Neural-network predictions for materials that may not exist (not simulated directly).

ML-r²SCAN+rVV10 gives Pr4Al2TeSe (space group P2/m) a universal anisotropy index of 2.22.